# Surrogate-model predictions for possibly hypothetical materials (not calculations)

Q: What does ML-r2SCAN+rVV10 with HSE06 band edges give for a monoclinic arsenic triselenide (010)/tetragonal Ba3In2O6 (001) junction?
A: The band offset VBM(film) − VBM(substrate) is 0.24 eV.

Task: estimate the ML-r2SCAN+rVV10 with HSE06 band edges result for an orthorhombic CaPtO3 (001)/tetragonal bismuth oxyselenide (103) junction.
Answer: band offset VBM(film) − VBM(substrate) -0.56 eV

Q: What does ML-r2SCAN+rVV10 with HSE06 band edges give for a trigonal BaMg2P2 (10-11)/tetragonal tin dioxide (110) junction?
A: The band offset VBM(film) − VBM(substrate) is 2.96 eV.

Q: What does ML-r2SCAN+rVV10 with HSE06 band edges give for a trigonal germanium dioxide (10-10)/trigonal silicon nitride (10-10) junction?
A: The band offset VBM(film) − VBM(substrate) is -2.04 eV.

Task: estimate the ML-r2SCAN+rVV10 with HSE06 band edges result for Pnma BaCu2S2(001) on P-43m Cu3NbSe4(110).
Answer: band offset VBM(film) − VBM(substrate) 0.58 eV

Q: What does ML-r2SCAN+rVV10 with HSE06 band edges give for a hexagonal yttrium indium oxide (11-20)/orthorhombic germanium selenide (100) junction?
A: The band offset VBM(film) − VBM(substrate) is -2.68 eV.

Task: estimate the ML-r2SCAN+rVV10 with HSE06 band edges result for Fm-3m SrF2(111) on P-31m InSiTe3(0001).
Answer: band offset VBM(film) − VBM(substrate) -3.98 eV

Q: What does ML-r2SCAN+rVV10 with HSE06 band edges give for a hexagonal molybdenum disulfide (0001)/monoclinic indium niobate (010) junction?
A: The band offset VBM(film) − VBM(substrate) is 2.02 eV.

Task: estimate the ML-r2SCAN+rVV10 with HSE06 band edges result for a cubic potassium telluride (111)/cubic strontium titanate (100) junction, lattice match 2.
Answer: band offset VBM(film) − VBM(substrate) 2.22 eV

Task: estimate the ML-r2SCAN+rVV10 with HSE06 band edges result for a cubic calcium selenide (100)/tetragonal silver aluminum telluride (101) junction.
Answer: band offset VBM(film) − VBM(substrate) -0.58 eV

Q: What does ML-r2SCAN+rVV10 with HSE06 band edges give for a cubic lithium oxide (111)/trigonal gallium phosphate (10-10) junction?
A: The band offset VBM(film) − VBM(substrate) is 3.92 eV.

Q: What does ML-r2SCAN+rVV10 with HSE06 band edges give for a cubic TiPtGe (100)/monoclinic scandium niobate (010) junction?
A: The band offset VBM(film) − VBM(substrate) is 3.90 eV.